Calculated results with some random noise added

formula, space group, system, functional, remark, result
silicon, -, 1NN complex of B substituting for Si with substitutional Zn on the Si site, approximate HSE06, -, "energy lowering upon pairing, B_Si(-1) + Zn_Si(-1) → B_Si–Zn_Si(-2) 0.09 eV"
4H-SiC, P63mc, P on the Si site paired with P replacing a Si atom, approximate HSE06, -, binding energy (positive if they attract) (P_Si(+1) + P_Si(+1) + 2 e⁻ → P_Si–P_Si(0)) 0.12 eV
baddeleyite-type HfO2, -, La substituting for Hf paired with Ta on the Hf site, approximate HSE06, -, binding energy (positive if they attract) (La_Hf(0) + Ta_Hf(+1) → La_Hf–Ta_Hf(+1)) -0.11 eV
corundum (Al2O3), -, nearest-neighbor pair of zinc at an aluminum site and a titanium atom occupying an aluminum site, approximate HSE06, -, binding energy (positive if they attract) (Ti_Al(0) + Zn_Al(-1) → Ti_Al–Zn_Al(-1)) 0.77 eV
"Hf0.5Zr0.5O2 in hafnia's polar orthorhombic form, with Hf and Zr in alternate (001) planes", -, nearest-neighbor pair of a Si_Hf substitution and a La_Zr substitution, approximate HSE06, -, binding energy (positive if they attract) (La_Zr(-1) + Si_Hf(0) → La_Zr–Si_Hf(-1)) 1.08 eV
α-quartz SiO2, -, Ge on Si's site next to interstitial F, approximate HSE06, Ge_Si–F_i can rearrange into a lower defect; F_i can rearrange into a lower defect, equilibrium binding energy at mid-gap 0.22 eV
zinc-blende GaAs, -, C on As's site next to Mg on Ga's site, approximate HSE06, -, binding energy (positive if they attract) (Fermi level at the valence band's top) -0.32 eV
β-Ga2O3, -, S on O's site next to a vacancy of Ga, approximate HSE06, S_O–v_Ga(+5) may not be converged; S_O–v_Ga can rearrange into a lower defect; S_O(+4) may not be converged; the host may rearrange around S_O(+4); v_Ga(+2) can rearrange into a lower defect; the host may rearrange around v_Ga(+2); v_Ga can rearrange into a lower defect, pair binding energy for a Fermi level at the host's own trapped hole's level 7.35 eV
wurtzite GaN, -, Zn substituting for Ga paired with a Li_i interstitial, approximate HSE06, -, stabilization energy of the pair in Zn_Ga(-1) + Li_i(+1) → Zn_Ga–Li_i(0) 0.99 eV
HfSiO4, I41/amd, nearest-neighbour configuration of B substituting for Si and substitutional Si on the Hf site, approximate HSE06, -, binding energy (positive if they attract) (B_Si(-1) + Si_Hf(0) → B_Si–Si_Hf(-1)) 1.47 eV
wurtzite AlN, -, complex of the Al vacancy and the Y-on-Al substitution at nearest-neighbour separation, approximate HSE06, Y_Al–v_Al can rearrange into a lower defect; v_Al can rearrange into a lower defect, pair binding energy at total charge -1 0.67 eV